{"compound": "rhombohedral Tl2SrS2", "space_group": "R-3m", "method": "ML-r²SCAN+rVV10 shifted to the HSE06 gap", "Δn at 589 nm": 0.08}
{"compound": "(BH4)2CdNi(SCB)6", "space_group": "P21/c", "method": "ML-r²SCAN+rVV10 shifted to the HSE06 gap", "Δn at 589 nm": 0.4}
{"compound": "triclinic C16H10FNbO3", "space_group": "P-1", "method": "ML-r²SCAN+rVV10 shifted to the HSE06 gap", "Δn at 589 nm": 0.4}
{"compound": "Cs2TiS2Se", "space_group": "P-1", "method": "ML-r²SCAN+rVV10 shifted to the HSE06 gap", "Δn at 589 nm": 0.4}